Provenance: each value below was estimated by a machine-learned model emulating the named method, and none was calculated or measured. Some random noise has been added.

Next is RuB2(110) (ruthenium diboride structure) coated with Ir(111), with F at a coverage of 0.45 ML at the boundary (remark: this method has passed no lab check, and failed one on pairs that react), where ML-r2SCAN+rVV10 puts the separation energy per unit area (after relaxation, impurity kept on the side that minimizes the energy) at about 0.2 J/m2.
Property: work of separation (relaxed separated slabs minus the joined interface, per unit area, with the impurity on its preferred side); system: an interface holding B impurities at 5.3e14 cm⁻² between Ni(001) and SrO-ended SrTiO3(001) (cubic perovskite structure) (remark: this method failed a lab check: a work of adhesion's change between two substrates); ML-r2SCAN+rVV10 value: 2.2 J/m2.
The dopant segregation energy (best interface site relative to the semiconductor interior, negative if the interface is preferred) that ML-r2SCAN assigns to a single Ge atom replacing Si at the junction of NiGe (MnP type) and Si(110) (remark: an idealized interface) is about 0.2 eV.
The ML-HSE06 value of the binding energy (drop in energy from two distant neutral defects to one neutral pair) for a complex of B at an interstitial site and the Na_B substitutional defect at nearest-neighbour separation in BAs (F-43m) is 4.7 eV.
The complex binding energy (sum of the two neutral formation energies minus that of the neutral pair) that ML-HSE06 assigns to the 1NN complex of substitutional Se on the P site with Mo at an interstitial site in zinc-blende InP is 0.16 eV.
The predicted bulk-to-interface segregation energy for interstitial Fe at the interface of NbGe2 on SiGe(110) (remark: an idealized interface), using ML-r2SCAN, is -2.81 eV.
As for silicon containing the F interstitial attached to the As4V complex, the trapping energy (energy released when the neutral cluster binds one more neutral interstitial) with ML-HSE06 comes out at 0.4 eV.
System: Hf at a site normally held by Ge with an extra Ni atom between lattice sites as its nearest neighbour in quartz-type GeO2; functional: ML-HSE06; binding energy (drop in energy from two distant neutral defects to one neutral pair): 1.11 eV.
Evaluating the binding energy for Be on the Cd sublattice and the Te monovacancy side by side in zinc-blende CdTe (remark: all defects neutral) with ML-HSE06 gives 0.4 eV.
The entry for the K(110)/B-ended Ta2B(001) (CuAl2 structure) boundary decorated with 8.2 atoms/nm² of Cl (remark: this method has passed no lab check, and failed one on pairs that react) records the ML-r2SCAN+rVV10 work of separation after relaxation as 0.86 J/m2.
In ML-HSE06, the binding energy (neutral pair relative to its separate neutral parts, positive if bound) associated with SiGe, ordered as zinc blende (the real alloy is random) containing a single Al interstitial and a vacancy left by a missing Si atom as nearest neighbours is 4.52 eV.
With exchange and correlation described by ML-r2SCAN, the interfacial dopant segregation energy for one Zn atom in an interstitial position in the interfacial region of LaSi/Ge(110) (remark: an idealized interface) is -2.41 eV.
Within the ML-HSE06 approximation, the pairing energy (isolated neutral defects minus neutral pair, positive if bound) for substitutional Fe on the Zn site in the first coordination shell of a single S interstitial in crystalline InGaZnO4, with Ga and Zn ordered in rows takes the value 3.23 eV.
In the case of the Ni interstitial adjacent to an extra N atom between lattice sites in CaF2, the neutral binding energy (referenced to the two isolated neutral defects, positive if pairing is favoured) from ML-HSE06 is 6.4 eV.
